Rough figures, taken from calculations and perturbed at random

Crystal, Symmetry, Case, Method, Remark, Result
β-Ga2O3, -, substitutional Zn on the Ga site directly beside substitutional Li on the Ga site, approximate HSE06, -, binding energy associated with Li_Ga(-2) + Zn_Ga(-1) → Li_Ga–Zn_Ga(-3) -0.63 eV
alpha-Al2O3, R-3c, Ca_Al-Cl_O complex, approximate HSE06, -, neutral complex dissociation energy 8.03 eV
2H-WS2, P63/mmc, O substituting for S paired with a H_i interstitial, approximate HSE06, -, binding energy (positive if they attract) (O_S(0) + H_i(0) → O_S–H_i(0)) 0.89 eV
litharge-type SnO, -, Na on Sn's site next to interstitial H, approximate HSE06, -, binding energy with pair and constituents neutral 1.82 eV
diamond cubic Si, -, Ga-on-Si substitution with a single In atom replacing Si as its nearest neighbour, approximate HSE06, -, neutral binding energy 0.6 eV
wurtzite GaN, P63mc, substitutional C on the Ga site next to Li substituting for Ga, approximate HSE06, the host may rearrange around C_Ga–Li_Ga(+2), binding energy when E_F lies at the valence band's top 1.61 eV
"Hf0.5Zr0.5O2 in hafnia's polar orthorhombic form, with Hf and Zr in alternate (001) planes", -, substitutional Y on the Hf site adjacent to the Sr-on-Hf substitution, approximate HSE06, the host may rearrange around Sr_Hf(+1), association energy for Sr_Hf(+1) + Y_Hf(-1) → Sr_Hf–Y_Hf(0) 0.4 eV
bixbyite In2O3, -, "complex of silicon substituting for indium and an extra, interstitial hydrogen atom", approximate HSE06, -, binding energy (positive if they attract) (Fermi level at the conduction band's bottom) 0.41 eV